Approximate values from a learned model for known or invented materials (not calculations).

Calculations on Sc2ZrB5 (space group Cmcm) with ML-r²SCAN yield a Debye temperature from the first moment of the phonon density of states of 875 K.
Calculations on SbTe (space group P-3m1) with ML-r²SCAN+rVV10 yield a Debye temperature from the first moment of the phonon density of states of 173 K.
Calculations on rhombohedral Pt2BrCl (space group R3m, No. 160) with ML-r²SCAN+rVV10 yield a Debye temperature from the first moment of the phonon density of states of 287 K.
With ML-r²SCAN+U, we obtain for trigonal WCrTbO6 (space group P-31c, No. 163) a Debye temperature from the first moment of the phonon density of states of 727 K.
With ML-r²SCAN, we obtain for rhombohedral NiRbSr3O6 (space group R-3c, No. 167) a Debye temperature from the first moment of the phonon density of states of 526 K.
With ML-r²SCAN+rVV10, we obtain for BaAuInS3 (space group Cmcm) a Debye temperature from the first moment of the phonon density of states of 291 K.
With ML-r²SCAN, we obtain for monoclinic PaGdO4 (space group P2/c, No. 13) a Debye temperature from the first moment of the phonon density of states of 603 K.
With ML-r²SCAN+rVV10, we obtain for tetragonal InHg2LiTe4 (space group I-42m, No. 121) a Debye temperature from the first moment of the phonon density of states of 225 K.
Calculations on orthorhombic Al2SrBa2As4 (space group C222_1, No. 20) with ML-r²SCAN+rVV10 yield a Debye temperature from the first moment of the phonon density of states of 297 K.
With ML-r²SCAN, we obtain for tetragonal BeCs2H4 (space group I4/mmm, No. 139) a Debye temperature from the first moment of the phonon density of states of 1158 K.
With ML-r²SCAN, we obtain for monoclinic Au4MgCaF16 (space group C2/m, No. 12) a Debye temperature from the first moment of the phonon density of states of 544 K.
Calculations on monoclinic Hf2Cd3Sb3 (space group C2/m, No. 12) with ML-r²SCAN+rVV10 yield a Debye temperature from the first moment of the phonon density of states of 201 K.
With ML-r²SCAN, we obtain for rhombohedral Y6GeO12 (space group R-3, No. 148) a Debye temperature from the first moment of the phonon density of states of 624 K.
With ML-r²SCAN+rVV10, we obtain for orthorhombic SnInCuAgS4 (space group Pnnm, No. 58) a Debye temperature from the first moment of the phonon density of states of 328 K.
With ML-r²SCAN+U, we obtain for tetragonal Mg4HfSiF8 (space group I4_1/amd, No. 141) a Debye temperature from the first moment of the phonon density of states of 534 K.
With ML-r²SCAN+rVV10, we obtain for orthorhombic GaAlSeO2 (space group Cmc2_1, No. 36) a Debye temperature from the first moment of the phonon density of states of 664 K.
With ML-r²SCAN+rVV10, we obtain for monoclinic RbSb3Se5 (space group P2_1/c, No. 14) a Debye temperature from the first moment of the phonon density of states of 214 K.
With ML-r²SCAN+rVV10, we obtain for C15H17ClO (space group P21) a Debye temperature from the first moment of the phonon density of states of 2153 K.
Calculations on monoclinic Hg2Cu4UMgO10 (space group C2, No. 5) with ML-r²SCAN yield a Debye temperature from the first moment of the phonon density of states of 594 K.
With ML-r²SCAN, we obtain for monoclinic calcium dioxide (space group C2/c, No. 15) a Debye temperature from the first moment of the phonon density of states of 654 K.
With ML-r²SCAN, we obtain for ZrIr2RhO6 (space group Cmmm) a Debye temperature from the first moment of the phonon density of states of 715 K.
With ML-r²SCAN, we obtain for rhombohedral Ir3Se8 (space group R-3, No. 148) a Debye temperature from the first moment of the phonon density of states of 331 K.
With ML-r²SCAN+U, we obtain for monoclinic TiMnLi4O6 (space group C2, No. 5) a Debye temperature from the first moment of the phonon density of states of 771 K.
With ML-r²SCAN, we obtain for orthorhombic BeGeAsP (space group I2_12_12_1, No. 24) a Debye temperature from the first moment of the phonon density of states of 575 K.
With ML-r²SCAN, we obtain for rhombohedral NaSr3Be3B3O9F4 (space group R3m, No. 160) a Debye temperature from the first moment of the phonon density of states of 938 K.
Calculations on trigonal BiFeAg2O4 (space group P-3m1, No. 164) with ML-r²SCAN+U yield a Debye temperature from the first moment of the phonon density of states of 500 K.
Calculations on YNbRh2Bi2 (space group Pmn21) with ML-r²SCAN yield a Debye temperature from the first moment of the phonon density of states of 270 K.
With ML-r²SCAN+rVV10, we obtain for monoclinic HfSSe (space group C2/m, No. 12) a Debye temperature from the first moment of the phonon density of states of 336 K.
With ML-r²SCAN+U, we obtain for monoclinic GaGdAg2O4 (space group C2/m, No. 12) a Debye temperature from the first moment of the phonon density of states of 539 K.
Calculations on rhombohedral PbBa4O6 (space group R-3c, No. 167) with ML-r²SCAN yield a Debye temperature from the first moment of the phonon density of states of 401 K.
Calculations on monoclinic RuFeAmBa2K3O10 (space group P2_1/c, No. 14) with ML-r²SCAN yield a Debye temperature from the first moment of the phonon density of states of 520 K.
With ML-r²SCAN+U, we obtain for tetragonal FeSb2O6 (space group P4_2/mnm, No. 136) a Debye temperature from the first moment of the phonon density of states of 748 K.